Surrogate-model predictions (not simulated directly).

Formula & Symmetry & Method & Imaginary part of the interband dielectric function at 3 eV \\
\hline
AlPtTi$_{2}$ & I$\bar{4}$m2 & ML-DFT (r2SCAN) & 14.7 \\
Ga$_{2}$Cu$_{2}$MgY & P$\bar{3}$m1 & ML-DFT (r2SCAN) & 12.3 \\
Rh$_{3}$Cu$_{3}$S$_{8}$ & R$\bar{3}$m & ML-DFT (r2SCAN) & 10.7 \\
Sn$_{6}$CaSr$_{2}$ & P6/mmm & ML-DFT (r2SCAN) & 12.1 \\
LuH$_{3}$ & R$\bar{3}$m & ML-DFT (r2SCAN) & 6.40 \\
ZnPbNi$_{6}$ & P4/mmm & ML-DFT (r2SCAN) & 9.3 \\
Ga$_{7}$PtLa$_{10}$ & P$\bar{3}$1m & ML-DFT (r2SCAN) & 9.7 \\
Pd$_{3}$Co$_{7}$ & Amm2 & ML-DFT (r2SCAN) & 13.2 \\
Nb$_{4}$Al$_{2}$CPd & P$\bar{3}$m1 & ML-DFT (r2SCAN) & 16.9 \\
Cr$_{2}$PtNi$_{3}$ & P2$_{1}$/m & ML-DFT (r2SCAN) & 19.3 \\
Cu$_{15}$Zn$_{10}$Al$_{2}$Yb$_{3}$ & R$\bar{3}$m & ML-DFT (r2SCAN) & 7.9 \\
In$_{2}$Mg$_{3}$Ba$_{2}$ & C2/m & ML-DFT (r2SCAN) & 9.3 \\
Ir$_{3}$NiZr$_{2}$Si$_{4}$ & P$\bar{4}$m2 & ML-DFT (r2SCAN) & 13.1 \\
AlZn3Fe4Co4Si3Ru & Pmmm & ML-DFT (r2SCAN) & 12.3 \\
In$_{2}$AgCa$_{3}$ & Cmmm & ML-DFT (r2SCAN) & 7.55 \\
Ta2MnPt & Fm-3m & ML-DFT (r2SCAN) & 19.5 \\